Surrogate-model predictions for real and hypothetical materials

[ML-r2SCAN] C14 NdOs2, (10-10) slab: work function = 2.81 eV
[ML-r2SCAN] ThPt5 [P6/mmm], (21-31) slab: work function = 4.63 eV
[ML-r2SCAN] HfNi6Sn [Amm2], (102) slab: work function = 4.45 eV
[ML-r2SCAN] Ir3Pt [Pm-3m], (221) slab: work function = 5.32 eV